Provenance: each value below was estimated by a machine-learned model emulating the named method, and none was calculated or measured. Some random noise has been added.

The ML-predicted r²SCAN prediction for the segregation energy (final minus initial energy as the dopant leaves the semiconductor interior for the best interface site) of one Bi atom in place of a host Si atom at the plane of contact between TaC (rock salt) and Si(100) (remark: an idealized interface) is -1.1 eV.
With exchange and correlation described by ML-predicted HSE, the E_bind (neutral pair from neutral constituents, positive means attraction) for a boron–cobalt defect pair (B_Hf–Co_Zr) in monoclinic HZO (Pc, chemically ordered alloy) is about 0.54 eV.
With exchange and correlation described by ML-predicted r²SCAN, the relaxed interfacial work of separation for the interface between Cu(111) and Ti-ended 211 MAX-type Ti2SC(0001) containing H at 0.58 monolayer coverage (remark: not checked against measurements) is 1.9 J m-2.
The dopant segregation energy (best interface site relative to the semiconductor interior, negative if the interface is preferred) for a single N interstitial at the Ni2Ge (Co2Si type)/Si(110) interface (remark: an idealized interface), according to ML-predicted r²SCAN, is -1.43 eV.
With exchange and correlation described by ML-predicted r²SCAN, the interfacial segregation energy for a substitutional In atom at an interface site in the SrSi (relaxed from COD 1538529)/Si(110) stack (remark: an idealized interface) is about -1.8 eV.
The ML-predicted r²SCAN value of the relaxed work of separation for the Ir(111)/Al2O3(01-12) (corundum type) interface with 13.4 atoms/nm² of O (remark: not checked against measurements) is about 0.4 J m-2.
For the PtGe/Si(111) interface with interstitial Pd (remark: an idealized interface), the ML-predicted r²SCAN best-site segregation energy is -1.21 eV.
With ML-predicted r2SCAN+rVV10, the separation energy per unit area (after relaxation, impurity kept on the side that minimizes the energy) for the Mg(0001)/CrB-type YSi(010) boundary decorated with 6.1 atoms of O per square nanometre (remark: this method has passed no lab check, and failed one on pairs that react) is about 1.70 J m-2.
Next is an interface holding 3.2e14 atoms/cm² of O between Au(111) and Co2Si-type Ni2Si(210) (remark: not checked against measurements), where ML-predicted r²SCAN puts the relaxed adhesion energy (work per area to split the interface, minimized over which surface keeps the impurity) at 1.22 J m-2.
The ML-predicted HSE number for the binding energy (positive if they attract) (between neutral defects) of the (F_Si + Bi_Si) complex in zinc blende SiGe (chemically ordered alloy) is 1.1 eV.
If you need the interfacial dopant segregation energy for a single C interstitial at the LaC2/Si(100) interface (remark: an idealized interface), ML-predicted r²SCAN gives -3.4 eV.
Q: What is the ML-predicted HSE binding energy of the complex (positive if bound) for neutral pair from neutral constituents for a pair made of a Cu interstitial and Sb replacing Se in zinc-blende ZnSe (F-43m)? A: 2.2 eV.
Applied to Fᵢ–Cl_O in Si₂N₂O (Cmc2₁), ML-predicted HSE gives the binding energy Eb (neutral pair from neutral constituents, positive means attraction) as about 3.75 eV.
The ML-predicted HSE value of the binding energy E_b for neutral defects (positive if bound) for a vacancy–Cl defect pair (V_As–Cl_i) in B3 aluminium arsenide is 5.7 eV.
For a system consisting of FeSi-type CoSi(001) coated with Ga(010), with F at 4.2 atoms per nm² at the boundary (remark: this method has passed no lab check, and failed one on pairs that react), the ML-predicted r2SCAN+rVV10 relaxed separation energy per unit area is about 1.88 J m-2.
Here the work of adhesion (energy per area to part the interface into relaxed surfaces, leaving the impurity where the energy is lower) for the interface between Au(111) and fluorite-type NiSi2(110) containing F impurities at 3.7e14 cm⁻² (remark: not checked against measurements) is given by ML-predicted r²SCAN as 0.6 J m-2.
For reference, the ML-predicted HSE binding energy (positive if they attract) (between neutral defects) for the (Hf$_\text{i}$–C$_\text{Ge}$) defect complex in α-germanium is 0.9 eV.
Question: For rock salt-type HfN(001) covered first with Cl at a coverage of 0.58 ML and then with In(101) (remark: not checked against measurements), what is the work of adhesion (energy per area to part the interface into relaxed surfaces, leaving the impurity where the energy is lower) in ML-predicted r²SCAN? Answer: 0.3 J m-2.
